Compound	Symmetry	System	Method	Remark	(0/−) acceptor level above the valence band [eV]
AgInS2	I-42d	Mg atom occupying an In lattice site	ML-DFT-HSE06	further charges may be stable	0.04
Tb3AuSiSe7	R3m	N atom occupying a Si lattice site	ML-r²SCAN with HSE06 band edges	further charges may be stable; 4f levels left out	0.85
Lu3GaO6	Ia-3	Mg atom occupying a Ga lattice site	ML-r²SCAN with HSE06 band edges	further charges may be stable	0.75
Li3PO4	Pmn21	Ho atom occupying a Li lattice site	ML-DFT-HSE06	further charges may be stable; 4f levels left out	7.20
Y3O4Br	Cmcm	N atom occupying an O lattice site	ML-DFT-HSE06	further charges may be stable	2.36
Mg5Se4S	Immm	Fe atom occupying a Mg lattice site	ML-r²SCAN with HSE06 band edges	further charges may be stable	2.60
Cu2ZnGeS4	I-4	Li atom occupying a Zn lattice site	ML-r²SCAN with HSE06 band edges	further charges may be stable	0.07
YAgSe2	P-421m	Sb atom occupying a Se lattice site	ML-r²SCAN+rVV10 with HSE06 band edges	further charges may be stable	0.54
Rb21PrTa8O32	C2/c	N atom occupying an O lattice site	ML-r²SCAN with HSE06 band edges	further charges may be stable; 4f levels left out	2.32
BaMnO3	P63/mmc	K atom occupying a Ba lattice site	ML-r²SCAN with HSE06 band edges	further charges may be stable	0.66
Y2O3	Pnma	N on O's site	ML-r²SCAN with HSE06 band edges	further charges may be stable	2.14
KTl2In3Se6	C2	interstitial Tl	ML-r²SCAN+rVV10 with HSE06 band edges	further charges may be stable	1.82
Li4Al3TlZn8S16	P21/m	Zn-on-Al antisite defect	ML-r²SCAN with HSE06 band edges	further charges may be stable	0.61
Ga2SiSe	I-42d	Mg on Ga's site	ML-DFT-HSE06	further charges may be stable	0.55
ZnGa4As4S	R3m	Y atom occupying a Zn lattice site	ML-r²SCAN with HSE06 band edges	further charges may be stable	1.58
LuY3O6	C2	Hf on Lu's site	ML-DFT-HSE06	further charges may be stable	5.35